Approximate values from a learned model for real and hypothetical materials (not simulated directly).

amorphous Zn76Ge21Sn3 oxide by ML-r2SCAN+rVV10 (remark: a learned potential made the glass) => E_form -1.63 eV per atom